Machine-learning estimates for materials that may not exist.

| Compound | Space group | Functional | Remark | Result |
|---|---|---|---|---|
| Co3As2 | P4/mnc | ML-r2SCAN+rVV10 | - | stiffness coefficient c12 89 GPa |
| C4H12N10O8 | P-1, #2 | ML-r2SCAN+rVV10 shifted to the HSE06 gap | - | Δn(λ → ∞) 0.57 |
| orthorhombic molybdenum(VI) fluoride | - | ML-r2SCAN+rVV10 shifted to the HSE06 gap | - | n (E ∥ c, λ = 589 nm) 1.70 |
| KLi2NbS4 | I-42m | ML-r2SCAN+rVV10 | - | m_h* (ab plane) 1.43 mₑ |
| Ba3CaIn2CoGe4Au | P4mm, #99 | ML-r²SCAN | - | best-axis ρλ 26.9 ×10⁻¹⁶ Ω m² |
| GdLuScH3O3 | P4/n | ML-r²SCAN | - | highest infrared intensity among the vibrational modes 3717 km/mol |
| glassy SiBN (atomic ratio Si:B:N = 42:14:44, mass density 2.253 g cm⁻³) | - | ML-r2SCAN+rVV10 | a learned potential made the glass; the potential biases the coordination | average number of nearest neighbors per atom 3.3 |
| LaYPdCu | Amm2, #38 | ML-r²SCAN | - | stiffness coefficient c33 94 GPa |
| NiAlTeO6 | P42nm | ML-r2SCAN+U shifted to the HSE06 gap | - | Δn(λ → ∞) 0.239 |
| TiSn5 | C2/m, #12 | ML-r²SCAN | - | volume-normalized absorption cross section of a small nanosphere in water (400–700 nm) 9.1 μm²/μm³ |
| Zn6Ru3O14 | C2/c | ML-r²SCAN | - | gravimetric heat capacity at constant volume (298 K) 0.483 J/g·K |
| FeRu2Mg8 | Immm, #71 | ML-r²SCAN | - | Young's modulus E 97 GPa |